Compound; Space group; Case; Theory; Remark; Result
amorphous 47.3SiO2-42.9BaO-9.9Al2O3 (mol%); -; -; ML-r2SCAN meta-GGA; a learned potential made the glass; ε_s 9.7
trigonal AgNiInF6; P-31c, #163; -; ML-HSE06 hybrid DFT; -; ion-clamped dielectric constant 2.30
tetragonal MgMnS2; P-4m2, #115; Mg vacancy (Va_Mg) diffusion, ion charge: 2, path: the easiest; ML-r²SCAN on a learned potential's paths; -; E_mig 0.84 eV
Pnma NaMgF3(001) covered by R-3m SrCN2(01-12); -; -; ML-r²SCAN+rVV10; this method failed a lab check; ideal work of separation (W_sep) 0.91 J/m²
tetragonal Ca5Mg4Pd; P4/mmm, #123; -; ML-r2SCAN meta-GGA; -; estimated bandgap energy 0.00 eV
AlSb/In0.8125Ga0.1875As0.25P0.75 (substrate: AlSb(110)); -; -; ML-HSE06 with spin–orbit coupling; this method failed a lab check; band offset CBM(In0.8125Ga0.1875As0.25P0.75) − CBM(AlSb) -1.36 eV
monoclinic HfMn31Si8B12(0 0 1); Pm, #6; -; ML-RPBE; -; energy of hydrogen adsorption with the revised Perdew–Burke–Ernzerhof (RPBE) functional -0.62 eV
amorphous 46.1SiO2-21.2B2O3-32.7ZrO2 (mol%); -; -; ML-r²SCAN with HSE06's shift; "a learned potential made the glass; this method failed a lab check"; estimated E_Tauc 5.82 eV